These calculated values have been blurred a little, so none is exact

Within approximate HSE06, chlorine on the oxygen site paired with germanium replacing a zirconium atom in monoclinic ZrO2 in P21/c is found to have a binding energy (positive if they attract) (Cl_O(+1) + Ge_Zr(0) → Cl_O–Ge_Zr(+1)) of 1.17 eV.

Within approximate HSE06, As on N's site next to interstitial Ga in alpha-GaN is found to have a complex binding energy with E_F at the valence band's top of 0.59 eV.

Within approximate HSE06, the nearest-neighbour configuration of a single W atom replacing Hf and Al substituting for Hf in Hf0.5Zr0.5O2 in hafnia's polar orthorhombic form, with Hf and Zr in alternate (001) planes is found to have a neutral binding energy of 2.56 eV.

A vacancy on the Al sublattice with the Ga_Al substitutional defect as its nearest neighbour in wurtzite AlN was studied in approximate HSE06 (remark: Ga_Al–v_Al can rearrange into a lower defect; v_Al can rearrange into a lower defect), where its binding energy (positive if they attract) (Ga_Al(0) + v_Al(+1) → Ga_Al–v_Al(+1)) equals 0.05 eV.

The Ge_Si-O_i pair in 4H-SiC was studied in approximate HSE06, where its neutral binding energy equals -0.24 eV.

Yttrium substituting for calcium next to a V_F vacancy in fluorite CaF2 was studied in approximate HSE06, where its binding energy (Fermi level at mid-gap) equals -0.59 eV.

Within approximate HSE06, the first-neighbour pair formed by P at a site normally held by Ge and a single P atom replacing Ge in zinc-blende SiGe in F-43m (an ordered alloy) (remark: P_Ge–P_Ge(0) can rearrange into a lower defect; P_Ge–P_Ge can rearrange into a lower defect) is found to have a binding energy of the complex formed via P_Ge(+1) + P_Ge(+1) + 2 e⁻ → P_Ge–P_Ge(0) of 0.19 eV.

The La_Al-V_O complex in α-Al2O3 was studied in approximate HSE06, where its binding energy, neutral complex from neutral partners equals 1.25 eV.

Within approximate HSE06, the As_Ge substitutional defect directly beside a single As atom replacing Ge in rutile GeO2 is found to have a binding energy of the complex formed via As_Ge(-1) + As_Ge(+1) → As_Ge–As_Ge(0) of 0.59 eV.

Within approximate HSE06, a complex of the Au-on-Si substitution and the In_Si substitutional defect at nearest-neighbour separation in diamond cubic Si in Fd-3m is found to have an association energy for Au_Si(-1) + In_Si(-1) → Au_Si–In_Si(-2) of 0.16 eV.

Within approximate HSE06, the La_Sr-Sc_Ti complex in tetragonal SrTiO3 in I4/mcm (remark: sensitive to the host's soft mode; the perfect host can distort, which the reference lacks) is found to have a Fermi-level-dependent binding energy at the conduction band's bottom of -0.31 eV.

Within approximate HSE06, a nearest-neighbor pair of an extra, interstitial Li atom and In in place of one Hf atom in monoclinic HfO2 in P21/c is found to have a charge-conserving binding energy for In_Hf(-1) + Li_i(+1) → In_Hf–Li_i(0) of 0.39 eV.